Task: estimate the ML-r²SCAN with HSE06's shift result for a-Te$_{0.37}$Se$_{0.28}$Ge$_{0.23}$Sn$_{0.12}$ (remark: a learned potential made the glass; this method failed a lab check).
Answer: estimated Tauc gap 0.62 eV

Task: estimate the ML-r²SCAN with HSE06's shift result for a-Ge$_{0.48}$Se$_{0.46}$Te$_{0.06}$ (remark: a learned potential made the glass; this method failed a lab check).
Answer: estimated Tauc gap 0.83 eV

Task: estimate the ML-r²SCAN with HSE06's shift result for a-Zn$_{0.42}$Si$_{0.25}$W$_{0.2}$Ge$_{0.13}$O$_{1.78}$ (remark: a learned potential made the glass; this method failed a lab check).
Answer: estimated Tauc gap 4.44 eV

Task: estimate the ML-r²SCAN with HSE06's shift result for amorphous Ga53Hf24Si23 oxide (remark: a learned potential made the glass; this method failed a lab check).
Answer: estimated Tauc gap 4.71 eV

Q: What does ML-r²SCAN with HSE06's shift give for a-Sb$_{0.51}$Se$_{0.32}$Te$_{0.11}$S$_{0.06}$ (remark: a learned potential made the glass; this method failed a lab check)?
A: The estimated Tauc gap is 0.73 eV.

Q: What does ML-r²SCAN with HSE06's shift give for a-Te$_{0.61}$S$_{0.33}$B$_{0.06}$ (remark: a learned potential made the glass; this method failed a lab check)?
A: The estimated Tauc gap is 0.66 eV.

Task: estimate the ML-r²SCAN with HSE06's shift result for a-Se$_{0.41}$As$_{0.33}$Ge$_{0.26}$ (remark: a learned potential made the glass; this method failed a lab check).
Answer: estimated Tauc gap 1.15 eV

Q: What does ML-r²SCAN with HSE06's shift give for a-Si$_{0.54}$Hf$_{0.41}$Zr$_{0.05}$O$_2$ (remark: a learned potential made the glass; this method failed a lab check)?
A: The estimated Tauc gap is 5.91 eV.

Q: What does ML-r²SCAN with HSE06's shift give for amorphous zirconium aluminum oxynitride (Al/(Zr+Al) = 0.06, N/(N+O) = 0.27) (remark: a learned potential made the glass; this method failed a lab check)?
A: The estimated Tauc gap is 3.46 eV.

Task: estimate the ML-r²SCAN with HSE06's shift result for amorphous germanium silicon oxynitride (Si/(Ge+Si) = 0.24, N/(N+O) = 0.3) (remark: a learned potential made the glass; this method failed a lab check).
Answer: estimated Tauc gap 3.85 eV

Q: What does ML-r²SCAN with HSE06's shift give for a-S$_{0.34}$Sb$_{0.33}$Te$_{0.19}$Se$_{0.14}$ (remark: a learned potential made the glass; this method failed a lab check)?
A: The estimated Tauc gap is 1.11 eV.

Q: What does ML-r²SCAN with HSE06's shift give for amorphous Sb32Ge26Te42 (remark: a learned potential made the glass; this method failed a lab check)?
A: The estimated Tauc gap is 0.37 eV.